# Output of a DFT surrogate for known or invented materials

When AgAuSc₂O₄ in R-3m is calculated with ML-r2SCAN meta-GGA, the ionic part of the relative permittivity is 6.7.
When CaMnIrO₆ in P-31c is calculated with ML-r2SCAN meta-GGA, the Debye temp. (from avg. phonon frequency) is 742 K.